Predictions of a model fitted to DFT:

formula	space group	case	method	remark	(0/-) CTL above the VBM [eV]
Ba2In2O5	Ima2	Sn on In's site	ML-r2SCAN with HSE06 band edges	further charges may be stable	2.27
GeS2	R-3m	Sb on Ge's site	ML-r2SCAN+rVV10 with HSE06 band edges	further charges may be stable	1.36
trigonal Cu2Mg2Ba3As4	P-3m1, trigonal	Mg monovacancy	ML-r2SCAN with HSE06 band edges	further charges may be stable	0.00
Ba2MgSi2O7	P-421m	Al on Si's site	ML-HSE06	further charges may be stable	1.34
monoclinic Te7SeS14O2	C2/m, monoclinic	N on the S site	ML-DD-RSH-CAM	further charges may be stable	0.52
hexagonal SiMoS4	P-6m2, hexagonal	S on the Si site	ML-HSE06	further charges may be stable	1.01
YP5O14	Pnma	interstitial Y	ML-HSE06	further charges may be stable	5.60
orthorhombic MgSrSi	Pnma, orthorhombic	Li on the Sr site	ML-HSE06	further charges may be stable	0.00